Estimated by a model fitted to DFT

protactinium(110) on top of YbIn(111) by ML-estimated r2SCAN+rVV10 => separation work 2.4 J m⁻²
NaRhO$_{2}$(10-14) on top of iron monosilicide (100) by ML-estimated r2SCAN+rVV10 => separation work 2.8 J m⁻²